Neural-network predictions (not simulated directly)

When the Ni(111)/TiO2-ended BaTiO3(001) interface is calculated with ML-r2SCAN+rVV10 with HSE06 band edges, the Schottky barrier to the conduction band is 0.1 eV.